Surrogate-model predictions

## Cmcm YGe3(001) on top of P-3m1 samarium oxysulfide (0001)
surrogate r2SCAN+rVV10 results
remark: this method failed a lab check: work of separation
work of separation: 1.2 J/m²

## I4/mmm krypton difluoride (112) on top of Fm-3m lead sulfide (100)
surrogate r2SCAN+rVV10 results
work of separation: 1 J/m²

## P21/m tantalum triselenide (001) on top of F-43m HfPdSn(110)
surrogate r2SCAN+rVV10 results
remark: this method failed a lab check: work of separation
work of separation: 1.49 J/m²

## I-42d AgGaTe2(110) on I-42d CdSnAs2(110)
surrogate r2SCAN+rVV10 results
work of separation: 1.05 J/m²

## Im-3m niobium(100) on top of Pm-3m PaIr3(100)
surrogate r2SCAN+rVV10 results
work of separation: 5.62 J/m²

## C2/m Nb2Se(100) on top of Fm-3m sodium fluoride (100)
surrogate r2SCAN+rVV10 results
remark: this method failed a lab check: work of separation
work of separation: 0.52 J/m²

## Cmc21 WP2(111) on Pnma IrGe(001)
surrogate r2SCAN+rVV10 results
work of separation: 2.97 J/m²

## Pm-3m LaPd3(110) on top of P63/mmc trititanium aluminide (20-21)
surrogate r2SCAN+rVV10 results
work of separation: 3.81 J/m²